Rough figures, taken from calculations and perturbed at random

Within approximate DFT (r2SCAN), Ni_i diffusion in θ-alumina (neutral) is found to have a migration barrier E_m in the [0 1 0] direction of 0.53 eV.

A substitutional Sc impurity at the Hf site complexed with a substitutional N impurity at the O site (ScHf–NO) in monoclinic hafnium oxide (space group P2_1/c) was studied in approximate hybrid DFT (HSE06) (remark: N_O–Sc_Hf(+4) has rearranged away from the named sites; the host may rearrange around N_O(+6); N_O(+6) may not be converged; the host may rearrange around Sc_Hf(+1)), where its E_bind for Fermi level at the host's own trapped hole's level (energy cost of separating the pair) equals 1.25 eV.